## Li4InAsO6 (C2)
ML-r2SCAN shifted to the HSE06 gap results
refractive index at long wavelengths: 1.80

## Ac2ZrAs2N6 (R-3m)
ML-r2SCAN shifted to the HSE06 gap results
refractive index at long wavelengths: 2.62